Machine-learning estimates, not calculations

1. Im-3m Na(111) on Fm-3m Au(111): ML-predicted r²SCAN+rVV10 ideal work of separation (W_sep) 1.57 J m⁻²
2. P63/mmc NbSe2(0001) on P42/mnm RuO2(100): ML-predicted r²SCAN+rVV10 ideal work of separation (W_sep) 0.43 J m⁻²
3. Fm-3m Ir2P(110) on Pnma GdScO3(100): ML-predicted r²SCAN+rVV10 (remark: this method failed a lab check: work of separation) ideal work of separation (W_sep) 1.91 J m⁻²
4. P63/mmc Pt2B(0001) on Fd-3m C(110): ML-predicted r²SCAN+rVV10 (remark: this method failed a lab check: work of separation) ideal work of separation (W_sep) 3.38 J m⁻²
5. Pbam Y4C5(010) on Cmcm TaB(001): ML-predicted r²SCAN+rVV10 ideal work of separation (W_sep) 3.64 J m⁻²
6. P-3m1 PtTe2(0001) on P6/mmm FeSn(0001): ML-predicted r²SCAN+rVV10 ideal work of separation (W_sep) 1.28 J m⁻²
7. I4/mmm MoSi2(101) on Fddd Sc2Te3(001): ML-predicted r²SCAN+rVV10 (remark: this method failed a lab check: work of separation) ideal work of separation (W_sep) 1.04 J m⁻²
8. P63/mmc Pt2Si3(0001) on Immm Ti3B4(001): ML-predicted r²SCAN+rVV10 ideal work of separation (W_sep) 3.63 J m⁻²
9. Pca21 CoAsS(010) on Amm2 BaTiO3(100): ML-predicted r²SCAN+rVV10 ideal work of separation (W_sep) 0.71 J m⁻²
10. Fm-3m Pt(111) on Pm-3m KMgF3(100): ML-predicted r²SCAN+rVV10 (remark: this method failed a lab check: work of separation) ideal work of separation (W_sep) 0.65 J m⁻²
11. Pm-3m FeNi3(111) on Im-3m W(111): ML-predicted r²SCAN+rVV10 ideal work of separation (W_sep) 4.81 J m⁻²
12. Pm-3m CuAu3(110) on P63/mmc WS2(0001): ML-predicted r²SCAN+rVV10 (remark: this method failed a lab check: work of separation) ideal work of separation (W_sep) 0.87 J m⁻²
13. I4/mmm Pt2Si(101) on P63/mmc Co(10-10): ML-predicted r²SCAN+rVV10 ideal work of separation (W_sep) 3.36 J m⁻²
14. Fm-3m Co2MnAl(110) on P6/mmm YGa2(10-11): ML-predicted r²SCAN+rVV10 ideal work of separation (W_sep) 2.88 J m⁻²
15. P-31c Ti3O(10-10) on P6/mmm CoSn(0001): ML-predicted r²SCAN+rVV10 ideal work of separation (W_sep) 3.89 J m⁻²
16. P6/mmm MgB2(0001) on P63/mmc WS2(0001): ML-predicted r²SCAN+rVV10 (remark: this method failed a lab check: work of separation) ideal work of separation (W_sep) 0.81 J m⁻²
17. Cmcm TiSi2(001) on R-3c AlF3(01-12): ML-predicted r²SCAN+rVV10 (remark: this method failed a lab check: work of separation) ideal work of separation (W_sep) 0.42 J m⁻²
18. R-3m Bi(01-12) on Pm-3m ScAl3(100): ML-predicted r²SCAN+rVV10 ideal work of separation (W_sep) 1.46 J m⁻²
19. P-3m1 SiTe2(0001) on I4/mmm NbPd3(112): ML-predicted r²SCAN+rVV10 ideal work of separation (W_sep) 1.95 J m⁻²
20. Fm-3m Li2S(110) on R-3m RbTmS2(0001): ML-predicted r²SCAN+rVV10 ideal work of separation (W_sep) 0.2 J m⁻²
21. Ir(111) on Al2SiO5(001): ML-predicted r²SCAN+rVV10 (remark: this method failed a lab check: a work of adhesion's change between two substrates) separation work 1.11 J m⁻²
22. P63mc ZnO(11-20) on P63/mmc MoSe2(0001): ML-predicted r²SCAN+rVV10 ideal work of separation (W_sep) 0.45 J m⁻²
23. P6/mmm YbSi2(10-11) on Pm-3m VIr3(100): ML-predicted r²SCAN+rVV10 ideal work of separation (W_sep) 4.72 J m⁻²
24. P6/mmm NdGa2(0001) on Im-3m W(110): ML-predicted r²SCAN+rVV10 ideal work of separation (W_sep) 3.64 J m⁻²
25. P63/mmc CuS(0001) on Fm-3m ZrO2(111): ML-predicted r²SCAN+rVV10 (remark: this method failed a lab check: work of separation) ideal work of separation (W_sep) 1.27 J m⁻²
26. P42/mnm MgSb2O6(001) on Fm-3m CeO2(111): ML-predicted r²SCAN+rVV10 ideal work of separation (W_sep) 1.62 J m⁻²
27. Pnma NiSi(001) on Pmmn Cu3Al(021): ML-predicted r²SCAN+rVV10 ideal work of separation (W_sep) 2.81 J m⁻²
28. Pm-3m VIr3(111) on P-3m1 La2O2Se(0001): ML-predicted r²SCAN+rVV10 (remark: this method failed a lab check: work of separation) ideal work of separation (W_sep) 1.57 J m⁻²
29. I41/amd YSi2(103) on Pm-3m MgAg(100): ML-predicted r²SCAN+rVV10 ideal work of separation (W_sep) 1.72 J m⁻²
30. Fm-3m CaTe(100) on P-3m1 ZrS2(0001): ML-predicted r²SCAN+rVV10 ideal work of separation (W_sep) 0.34 J m⁻²
31. R-3m AgInO2(01-12) on P63/mmc InGaO3(10-12): ML-predicted r²SCAN+rVV10 ideal work of separation (W_sep) 1.84 J m⁻²
32. P4/mmm CoPt(101) on Pa-3 RuTe2(111): ML-predicted r²SCAN+rVV10 (remark: this method failed a lab check: work of separation) ideal work of separation (W_sep) 1.97 J m⁻²